Within ML-r2SCAN+rVV10, monoclinic NeTa2Ag3Te8Ir3 (space group P2_1/c) is found to have a predicted bandgap of 0.4 eV.
β-Al1.5In0.25Ga0.25O3/β-Al0.75Ga1.25O3 on β-Al1.5Ga0.5O3(−201) was studied in an ML model of a dielectric-dependent hybrid with spin–orbit coupling (remark: this method failed a lab check), where its band offset VBM(β-Al1.5In0.25Ga0.25O3) − VBM(β-Al0.75Ga1.25O3) equals 0.0 eV.
Within ML-r2SCAN and HSE06, orthorhombic Fr3Hg3TeO2F11 (space group Ima2) is found to have an εs of 8.
orthorhombic DyCuO3 (space group Pnma) was studied in ML-r2SCAN+U, where its compression modulus equals 151 GPa.